Sr3Pd3Ge (Cmcm) was studied in ML-r2SCAN, where its optical reflectivity R at 450 nm equals 41.4 %.
Within ML-r2SCAN shifted to the HSE06 gap, SrCu2GeSe4 (Ama2) is found to have a direct absorption edge (α = 1 μm⁻¹) of 1.95 eV.
NaTlBi2S4 (P-6m2) was studied in ML-r2SCAN, where its electron effective mass me* along the c direction equals 0.57 m_e.
NbPd3Te6 (R3) was studied in ML-r2SCAN+rVV10, where its Q_LSP (−ε′/ε″) at 633 nm equals 0.03.